Properties predicted by machine learning for known or invented materials (not first-principles results)

When a Sc2Sb contact to ZnSe(110) is calculated with ML-r2SCAN meta-GGA, the energy per unit interface area is -1.07 J/m2.
When a Li contact to InGaP2(001) is calculated with ML-r2SCAN meta-GGA, the energy per unit interface area is -2.67 J/m2.
We ran an ML model of a learned potential on amorphous Ge29As23Se15S33 and found that its mass density is 3.69 g/cm³.
When Sr10U9As9 (space group P42/n, No. 86) is calculated with ML-DFT (PBEsol), the electrical resistivity at 300 K is 194 μΩ cm.